Estimates, from a fitted model

Zn3SiGe2As6 -> ML-estimated thermal conductivity: 6.8 W/(m K)